# Learned estimates of DFT results (not calculations)

Calculations on Eu on the In site in ordered In0.5Ga0.5P (P-4m2) (growth conditions giving the lowest defect formation energy) with ML-r2SCAN with HSE06 band edges (remark: further charges may be stable) yield a formation energy with Fermi level at valence band top (charge 0) of 2.13 eV.

Calculations on Ni on Mg's site in MgCN2 (R-3m) (in the growth that favours it most) with ML-r2SCAN with HSE06 band edges (remark: further charges may be stable) yield a formation energy with Fermi level at valence band top (charge 0) of 2.16 eV.

With ML-r2SCAN+rVV10 with HSE06 band edges, we obtain for the Se self-interstitial in BeZnSe2 (Pmn21) (growth conditions giving the lowest defect formation energy) (remark: further charges may be stable) a formation energy with Fermi level at valence band top (charge 0) of 2.64 eV.

Calculations on P on the Si site in ordered ZnSiSb0.5As1.5 (C2) (growth conditions giving the lowest defect formation energy) with ML-r2SCAN with HSE06 band edges (remark: further charges may be stable) yield a formation energy with Fermi level at valence band top (charge 0) of 2.08 eV.

Calculations on Bi on the Ge site in MgAg2GeS4 (I-4) (growth conditions giving the lowest defect formation energy) with ML-r2SCAN with HSE06 band edges (remark: further charges may be stable) yield a formation energy with Fermi level at valence band top (charge 0) of 1.42 eV.

With ML-r2SCAN with HSE06 band edges, we obtain for P on Al's site in Al2AsP (P3m1) (in the growth that favours it most) (remark: further charges may be stable) a formation energy with Fermi level at valence band top (charge 0) of 2.23 eV.

Calculations on Zr on Y's site in SrYF5 (C2/c) (in the growth that favours it most) with ML-r2SCAN with HSE06 band edges (remark: further charges may be stable) yield a formation energy with Fermi level at valence band top (charge 0) of 0.80 eV.

Calculations on Ni vacancy in ZnCr4NiS4O4 (P-1) (in the growth that favours it most) with ML-r2SCAN+rVV10 with HSE06 band edges (remark: further charges may be stable) yield a formation energy with Fermi level at valence band top (charge 0) of 1.14 eV.